Surrogate-model predictions

Crystal & Method & Remark & Interface separation energy [J m⁻²] \\
\hline
BaMoO₄(001) (I4₁/a) grown on Ca₂SnO₄(010) (Pbam) & surrogate r2SCAN+rVV10 & - & 0.85 \\
PtTe₂(0001) (P3̄m1) grown on CuInSe₂(110) (I4̄2d) & surrogate r2SCAN+rVV10 & this method failed a lab check: work of separation & 0.31 \\